Estimates from a network trained on simulations for real and hypothetical materials (not calculations):

NiSi$_{4}$P$_{3}$ (R3m, #160)
functional: ML-r2SCAN meta-GGA
bulk modulus: 102 GPa

RbTaI$_{6}$ (R-3, #148), (11-20) facet
functional: an ML model of the study of adsorption in HSE06 (starting from r²SCAN+rVV10's structures)
adsorption energy of CO by HSE06: -0.09 eV

WSO$_{6}$ (P3, #143), point defect V$_\text{O}^{0}$, in the oxygen-rich limit
functional: ML-r2SCAN meta-GGA
formation energy: 1.64 eV

LaMn$_{2}$Pd$_{9}$ (P6/mmm, #191)
functional: ML-r2SCAN meta-GGA
plasma frequency: 3.34 eV